Estimates, from a fitted model

For each compound: ML-estimated atomic volume [Å³]; ML-estimated thermal conductivity k [W/(m K)]; ML-estimated bulk modulus [GPa]; ML-estimated shear modulus [GPa]; ML-estimated formation energy [eV/atom]
Sr0.96Au0.04Ag: 31.2 34.5 31.8 13.1 -0.27
CsMgCuF6: 15.02 1.65 38.7 22.1 -2.76
KH3Sb4O7F4: 14.32 1.01 26.0 15.9 -1.72
Er2SrGe2: 26.0 4.00 62 42.7 -0.83
KDyS2O8: 13.42 2.21 47.9 24.9 -2.37
SCl3 (C2/m): 27.4 1.48 7.7 4.59 -0.35
AlPd2S: 15.52 13.3 122 31.0 -0.75
NaZn2Sb2C4Cl2O24: 15.35 1.72 25.1 12.6 -1.02